Rough figures, taken from calculations and perturbed at random.

Next is Fd-3m ZnAl2S4(110) on Pn-3m Cu2O(110), where approximate r2SCAN+rVV10 with HSE06 band edges puts the valence band offset ΔEv (positive if lower in Cu₂O) at -0.77 eV.
Approximate HSE06 puts the Eb for neutral pair from neutral constituents (positive if bound) for F_O–V_Si in sinoite (disilicon dinitride oxide) (remark: the host may rearrange around F_O–v_Si(0); the host may rearrange around F_O(0); v_Si can rearrange into a lower defect) at about 5.6 eV.
For the 2D heterostructure In2Se3-tet/GaSe (remark: this method failed a lab check: barrier for holes), we find the approximate r2SCAN+rVV10 with HSE06 band edges valence band offset ΔEv (positive if lower in In₂Se₃-tet) to be about -0.71 eV.
Next is Ga_Zr–N_O in m-zirconium dioxide, where approximate HSE06 puts the Eb for neutral pair from neutral constituents (positive if bound) at 1.8 eV.
Property: dopant energy at the interface relative to that in bulk AlN; system: substitutional Be on the Al or Ga site at the AlN/GaN(0001) heterointerface (incorporated dose: 2.85x10^14 at/cm2); approximate HSE06 value: about 0.06 eV.
Entry for the junction between InAs and GaSb₀.₈₁₂₅As₀.₁₈₇₅ on GaSb(001): approximate HSE06 with spin–orbit coupling valence band offset ΔEv (positive if lower in GaAs₀.₁₈₇₅Sb₀.₈₁₂₅) = -0.5 eV.
Approximate HSE06 metastable Ec − ε(3−/2−) for Al_La–Ge_La in A-lanthana: about 1.03 eV.
For the valence-band offset ΔEv (barrier for holes from WSe₂ into Ta₀.₈Hf₀.₂O₂.₄) of the a-Ta₀.₈Hf₀.₂O₂.₄–ML WSe₂ interface (remark: a learned potential made the glass; this method failed its lab check), approximate r2SCAN with hybrid band edges yields 3.45 eV.
For the valence band offset ΔEv (positive if lower in ScOBr) of the 2D heterostructure ScOBr/WSi₂N₄ (remark: this method failed a lab check: barrier for holes), approximate r2SCAN+rVV10 with HSE06 band edges yields 2.7 eV.
The approximate dielectric-dependent hybrid with spin–orbit coupling prediction for the valence band offset ΔEv (positive if lower in β-Al₀.₂₅In₀.₂₅Ga₁.₅O₃) of the junction between β-Ga₁.₂₅Al₀.₇₅O₃ and β-Al₀.₂₅In₀.₂₅Ga₁.₅O₃ on β-Ga₂O₃(2̄01) (remark: this method failed a lab check: barrier for holes) is about -0.20 eV.
Based on approximate r2SCAN+rVV10 with HSE06 band edges, the conduction band offset ΔEc (positive if lower in GaSb) for rhombohedral TlSbTe₂(101̄4) on cubic GaSb(110) is estimated at -0.55 eV.
Note on Zn_Ga–V_Ga in wurtzite gallium nitride (P6₃mc) (remark: Zn_Ga–v_Ga(0) can rearrange into a lower defect; the host may rearrange around Zn_Ga–v_Ga(0); Zn_Ga–v_Ga can rearrange into a lower defect): Eb for neutral pair from neutral constituents (positive if bound) with approximate HSE06 is 1.22 eV.
